Neural-network predictions for possibly hypothetical materials:

Calculations on KTl4F7 (space group Cm, monoclinic) with ML-DFT-r2SCAN yield a density of states effective mass for electrons of 2.68 m₀.
Calculations on Si16H16FNS3 (space group P21, monoclinic) with ML-r2SCAN+rVV10 yield a density of states effective mass for electrons of 3.1 m₀.
Calculations on MgZn2MnO4 (space group I-42m, tetragonal) with ML-r2SCAN+U yield a density of states effective mass for electrons of 0.258 m₀.
With ML-DFT-r2SCAN, we obtain for Li2B2S7 (space group C2/c, monoclinic) a density of states effective mass for electrons of 2.30 m₀.
Calculations on KNa2PuF6 (space group P21/c) with ML-DFT-r2SCAN yield a density of states effective mass for electrons of 21.5 m₀.
Calculations on CuGeF6 (space group P-1, triclinic) with ML-DFT-r2SCAN yield a density of states effective mass for electrons of 14.7 m₀.
With ML-DFT-r2SCAN, we obtain for Ba4Ti5Ge4O22 (space group C2/m, monoclinic) a density of states effective mass for electrons of 1.98 m₀.
With ML-r2SCAN+rVV10, we obtain for C12H6N4O2Zn (space group Pc, monoclinic) a density of states effective mass for electrons of 6.0 m₀.
Calculations on Sc2GeSe4 (space group Fd-3m, cubic) with ML-DFT-r2SCAN yield a density of states effective mass for electrons of 1.96 m₀.
With ML-r2SCAN+rVV10, we obtain for Sr6Bi4Sb3Ru3O21 (space group P-1, triclinic) a density of states effective mass for electrons of 5.1 m₀.
Calculations on ordered Cs1.5K0.5NaBi (space group P3m1, trigonal) with ML-r2SCAN+rVV10 yield a density of states effective mass for electrons of 0.118 m₀.
With ML-r2SCAN+U, we obtain for CsCaMgFeSi4O12 (space group C2, monoclinic) a density of states effective mass for electrons of 30 m₀.